* SrTaN (Pmmn), (001) surface: ML-r2SCAN+rVV10 work function φ 2.95 eV
* SrGe3Te24Ir10 (I4mm, No. 107): ML-r2SCAN meta-GGA resistivity ρ at 300 K 128 μΩ·cm
* Rh(001) on SrF2(110) (fluorite structure): ML-r2SCAN+rVV10 with HSE06 band edges electron Schottky barrier 4.15 eV
* Al2CrS4 (Fd-3m): ML-r2SCAN meta-GGA (remark: without LO-TO splitting) highest-frequency Γ mode without LO–TO splitting 424 cm⁻¹
* BiMnO(AsO4) (P1, No. 1): ML-r2SCAN+U and HSE06 ε∞ 3.92
* Y5Al2Zn17Ga3 (Cmcm, No. 63): ML-r2SCAN meta-GGA estimated electronic band gap 0.00 eV
* Sr4SiO8 (100) surface (F-43m, No. 216): ML-r2SCAN meta-GGA E_vac − E_VBM 4.00 eV
* Sn/AlAs1−xPx (x = 0.3125) grown on Ge(001): ML-HSE06 with spin–orbit coupling (remark: this method failed a lab check) band offset CBM(AlAs0.6875P0.3125) − CBM(Sn) -0.20 eV
* tetragonal Rb2HgO2(001) covered by orthorhombic Nb5B6(010): ML-r2SCAN+rVV10 (remark: this method failed a lab check) work of interfacial separation 2.23 J m-2
* orthorhombic SrGd2O4(001) covered by tetragonal TiAl(101): ML-r2SCAN+rVV10 (remark: this method failed a lab check) work of interfacial separation 1.60 J m-2
* Dy2Cu3(TeO3)4N4 (P-1): ML-r2SCAN+U+rVV10 (remark: 4f levels left out) estimated electronic band gap 1.85 eV
* B4Al2O9 (P21/c), neutral Al vacancy, Al-rich: ML-r2SCAN meta-GGA E_f 13.45 eV
* indium(II) sulfide (Pnnm, No. 58), Y(S), growth conditions most conducive to defect formation: ML-r2SCAN with HSE06 band edges (remark: further charges may be stable) defect formation energy with EF halfway between the VBM and CBM 2.96 eV
* Tl3TcSb3Mo6O26 (P-1): ML-r2SCAN meta-GGA hole effective mass 13.4 mₑ
* amorphous As29Ge8Se63: ML-r2SCAN+D3 (remark: a learned potential made the glass) estimated electronic gap not counting tail states 1.76 eV
* MgMnNi2 (111) surface (P4/mmm, No. 123): ML-r2SCAN meta-GGA work function φ 4.25 eV
* Dy2Pd2Sn (P4/mbm), neutral Dy vacancy, Dy-rich: ML-r2SCAN meta-GGA E_f 3.40 eV
* Ca3V2Si3O12 (P-1): ML-HSE06 hybrid DFT estimated electronic band gap 3.04 eV
* amorphous Fe45Al41Ge14 oxide: ML-r2SCAN+rVV10 (remark: a learned potential made the glass) formation energy relative to the pure elements -2.50 eV/atom
* Sc3Ga8MoN13 (P21/m, No. 11): ML-r2SCAN meta-GGA E_f -0.83 eV/atom
* NaCl-type InTe(110) covered by L12 VRh3(110), fit 2: ML-r2SCAN+rVV10 (remark: this method failed a lab check) work of interfacial separation 2.93 J m-2
* calcium samarium oxyborate (Cm, No. 8): ML-r2SCAN meta-GGA electron band mass 0.69 mₑ
* tetragonal CdSnP2(100) covered by cubic GaAs(110): ML-r2SCAN+rVV10 (remark: this method failed a lab check) work of interfacial separation 0.78 J m-2
* Mg3(BH4)3(BO3) (Cmc21, No. 36): ML-r2SCAN meta-GGA static dielectric constant 5.21